Estimates, from a fitted model

# ML-estimated volume per atom [Å³]; ML-estimated Debye temperature [K]; ML-estimated formation enthalpy [eV/atom]; ML-estimated thermal conductivity λ [W/(m K)]
Sr2CoAsS6 is 23 268 -1.14 1.13
NdGe2Au2 is 19.8 224 -0.57 21.0
KLiFe2O6 is 12.4 386 -1.51 3.26
H7N2Cl4O2F8 is 12.8 212 -0.75 0.96
K2MnBr6 is 30 144 -1.38 0.66
Rb2BaTa2O7 is 15.5 350 -2.98 1.66
Na2Ca(SeO4)2 is 13.8 350 -1.73 1.58
CuScBr4 is 28 156 -1.49 0.88
PdHCSO5 is 12.7 255 -1.11 2.99
rhombohedral ScMn2BiO6 (R3) is 11.6 427 -2.31 2.09
Ba2Sr2TeCl2O6 is 19.2 289 -2.68 1.26
Sr2MnGaO4.99H1.01 is 12.7 391 -2.45 2.39
BaSr2NiSi2O8 is 13.5 454 -3.04 2.21
tetragonal B2Mg2PPt5 (P4/mbm) is 13.5 260 -0.55 23.2
LaCoFe5O10 is 11.2 497 -2.02 4.26
NaLaIn4Se8 is 27 191 -1.03 0.72